Within an ML model of a dielectric-dependent hybrid + SOC, the LaIn0.75Al0.25O3/YLuO3 heterojunction (substrate: Ba0.5Sr0.5TiO3(001)) (remark: this method failed a lab check) is found to have a CBO (YLuO3 relative to LaAl0.25In0.75O3) of 1.19 eV.

YAl0.5Sc0.5O3/KNb0.5Sb0.5O3 on Sr0.5Ca0.5Zr0.5Ti0.5O3(001) was studied in an ML model of a dielectric-dependent hybrid + SOC (remark: this method failed a lab check), where its CBO (KNb0.5Sb0.5O3 relative to YAl0.5Sc0.5O3) equals -2.31 eV.

Within an ML model of a dielectric-dependent hybrid + SOC, the PbGe0.5Zr0.5O3/SrHf0.25Zr0.75O3 heterojunction (substrate: KTaO3(001)) (remark: this method failed a lab check) is found to have a CBO (SrZr0.75Hf0.25O3 relative to PbZr0.5Ge0.5O3) of 1.63 eV.

Within an ML model of a dielectric-dependent hybrid + SOC, the β-Al0.5In0.25Ga1.25O3/β-Al1.25In0.5Ga0.25O3 heterojunction (substrate: β-AlGaO3(010)) (remark: this method failed a lab check) is found to have a CBO (β-Al1.25In0.5Ga0.25O3 relative to β-Al0.5In0.25Ga1.25O3) of 0.13 eV.

Within an ML model of a dielectric-dependent hybrid + SOC, the β-AlGaO3/β-In0.5Al0.5GaO3 heterojunction (substrate: β-Al0.25Ga1.75O3(−201)) (remark: this method failed a lab check) is found to have a CBO (β-Al0.5In0.5GaO3 relative to β-AlGaO3) of -0.80 eV.

Within an ML model of a dielectric-dependent hybrid + SOC, the strontium hafnate/Pb0.5Sr0.5TiO3 heterojunction (substrate: CaSnO3(001)) (remark: this method failed a lab check) is found to have a CBO (Sr0.5Pb0.5TiO3 relative to SrHfO3) of -2.21 eV.

Within an ML model of a dielectric-dependent hybrid + SOC, the yttrium indium oxide/Sr0.5Ba0.5ZrO3 heterojunction (substrate: PrScO3(001)) (remark: this method failed a lab check) is found to have a CBO (Ba0.5Sr0.5ZrO3 relative to YInO3) of 0.08 eV.

Within an ML model of a dielectric-dependent hybrid + SOC, the β-Al0.5In0.25Ga1.25O3/β-Ga0.75Al1.25O3 heterojunction (substrate: β-Al1.25Ga0.75O3(001)) (remark: this method failed a lab check) is found to have a CBO (β-Al1.25Ga0.75O3 relative to β-Al0.5In0.25Ga1.25O3) of 1.08 eV.

Within an ML model of a dielectric-dependent hybrid + SOC, the lanthanum indate/barium stannate heterojunction (substrate: Sr0.5Pb0.5SnO3(001)) (remark: this method failed a lab check) is found to have a CBO (BaSnO3 relative to LaInO3) of -2.26 eV.

Within an ML model of a dielectric-dependent hybrid + SOC, the La0.5Bi0.5Al0.75Sc0.25O3/Sr0.5Ba0.5TiO3 heterojunction (substrate: BaTiO3(001)) (remark: this method failed a lab check) is found to have a CBO (Ba0.5Sr0.5TiO3 relative to La0.5Bi0.5Al0.75Sc0.25O3) of -1.03 eV.

Within an ML model of a dielectric-dependent hybrid + SOC, the potassium tantalate/La0.5Bi0.5Al0.25Sc0.75O3 heterojunction (substrate: NdScO3(001)) (remark: this method failed a lab check) is found to have a CBO (La0.5Bi0.5Al0.25Sc0.75O3 relative to KTaO3) of 0.88 eV.

Within an ML model of a dielectric-dependent hybrid + SOC, the silver niobate/LaY0.75Al0.25O3 heterojunction (substrate: Ba0.5Ca0.5HfO3(001)) (remark: this method failed a lab check) is found to have a CBO (LaAl0.25Y0.75O3 relative to AgNbO3) of 3.63 eV.

Within an ML model of a dielectric-dependent hybrid + SOC, β-Al1.5Ga0.5O3/β-Al0.75In0.5Ga0.75O3 on β-Ga2O3(010) (remark: this method failed a lab check) is found to have a CBO (β-Al0.75In0.5Ga0.75O3 relative to β-Al1.5Ga0.5O3) of -1.52 eV.

the PbSn0.25Zr0.75O3/lead metastannate heterojunction (substrate: PbZr0.75Sn0.25O3(001)) was studied in an ML model of a dielectric-dependent hybrid + SOC (remark: this method failed a lab check), where its CBO (PbSnO3 relative to PbZr0.75Sn0.25O3) equals -0.78 eV.

AgNbO3/PbTiO3 on SrTiO3(001) was studied in an ML model of a dielectric-dependent hybrid + SOC (remark: this method failed a lab check), where its CBO (PbTiO3 relative to AgNbO3) equals 0.46 eV.

the calcium zirconate/potassium metaantimonate heterojunction (substrate: CaTiO3(001)) was studied in an ML model of a dielectric-dependent hybrid + SOC (remark: this method failed a lab check), where its CBO (KSbO3 relative to CaZrO3) equals -4.04 eV.